Estimated by a model fitted to DFT

- strontium bismuth tantalate (100) (Cmc21)/barium molybdate (001) (I41/a): estimated r²SCAN+rVV10 work of separation 0.99 J/m²
- Cu3Sn (100) (Pmmn)/ErMg (111) (Pm-3m): estimated r²SCAN+rVV10 work of separation 2.59 J/m²
- Cr5B3 (101) (I4/mcm)/zinc selenide (110) (F-43m): estimated r²SCAN+rVV10 (remark: this method failed a lab check: work of separation) work of separation 2.11 J/m²
- Ce(001) on Mo-ended MoB2(0001) (rhombohedral MoB2 structure): estimated r²SCAN+rVV10 (remark: this method has passed no lab check, and failed one on pairs that react) work of separation 3.22 J/m²
- C2/m CuAl(10-1) on Pm-3m YbIn(110): estimated r²SCAN+rVV10 work of separation 2.14 J/m²
- indium (101)/litharge-type lead(II) oxide (001) stack: estimated r²SCAN+rVV10 (remark: this method failed a lab check: a work of adhesion's change between two substrates) work of separation 0.39 J/m²
- Zr3AlN (010) (Cmcm)/ThNiSn (110) (F-43m): estimated r²SCAN+rVV10 (remark: this method failed a lab check: work of separation) work of separation 3.28 J/m²
- V8N (100) (P42/mnm)/lanthanum yttrium oxide (001) (Pnma): estimated r²SCAN+rVV10 (remark: this method failed a lab check: work of separation) work of separation 2.47 J/m²
- ruthenium dioxide (100) (P42/mnm)/Cu2CdGeTe4 (103) (I-42m): estimated r²SCAN+rVV10 (remark: this method failed a lab check: work of separation) work of separation 0.79 J/m²
- molybdenum digermanide (001) (Pnma)/tantalum phosphide (101) (I41md): estimated r²SCAN+rVV10 work of separation 3.01 J/m²
- zinc sulfide (0001)A (P63mc) [4H polytype]/MgBe2N2 (0001) (P-3m1): estimated r²SCAN+rVV10 work of separation 0.33 J/m²
- Fd-3m YNi2(110) on I23 Bi12GeO20(110): estimated r²SCAN+rVV10 (remark: this method failed a lab check: work of separation) work of separation 3.39 J/m²